Values estimated by a neural network for materials that may not exist (not first-principles results).

Compound; Symmetry; Functional; Result
SmV5O14; #14; ML-r²SCAN; electron effective mass 5.1 mₑ
LaPt5/Ge(111) stack; -; ML-r²SCAN; areal energy density of the interface -0.07 J/m^2